Approximate values from a learned model for possibly hypothetical materials.

compound	symmetry	theory	refractive index n
Cs2Hg2TeBr8	C2/m	ML-r2SCAN and r2SCAN+rVV10	2.1
Cd2Sn2AsP3	C2	ML-DFT-r2SCAN	3.4
Co5B6Mo3O20	P-1	ML-r2SCAN+U and HSE06	2.0
BaGa2O4	Imma	ML-DFT-r2SCAN	1.9
Gd2GeB2O8	P21/c	ML-r2SCANh, of the electrons alone, at long wavelengths	1.9
K2MnO2	P212121	ML-DFT-r2SCAN	1.8
RbZr2(AsO4)3	P21	ML-DFT-r2SCAN	1.7
SiSb12O20	I23	ML-r2SCAN, of the electrons alone, at long wavelengths	2.3
Sr3LaMnNbO8	Amm2	ML-r2SCAN+U and HSE06	2.0
CoPrTeO6	P-31c	ML-r2SCAN+U and HSE06	2.0
SrCa6O(PO4)4	R-3m	ML-DFT-HSE06	1.66
CuSr2(PO4)2	P-1	ML-DFT-HSE06	1.65
SrCaAg2P2	P-3m1	ML-DFT-HSE06	3.2
SrAg2P4S12	P4/nbm	ML-DFT-HSE06	2.2
RaP2O6	P21/c	ML-DFT-r2SCAN	1.61
Rb3BiO3	I-43m	ML-DFT-r2SCAN	1.7
Na2CO3	C2/m	ML-DFT-HSE06	1.49
NaAlO2	I-42d	ML-r2SCAN, of the electrons alone, at long wavelengths	1.58
Sr2GeS4	P21/m	ML-r2SCANh, of the electrons alone, at long wavelengths	2.1
SrAgRhSe3	P21/m	ML-DFT-r2SCAN	3.5
Bi12PtCl12	P1	ML-DFT-HSE06	2.7
Sr12In12SiO35	P312	ML-HSE06, on the structure from r2SCAN, of the electrons alone, at long wavelengths	1.9
Na2GaBO4	I-4	ML-PBEsol+U	1.7
CaSnO3	Pm-3m	ML-DFT-HSE06	1.9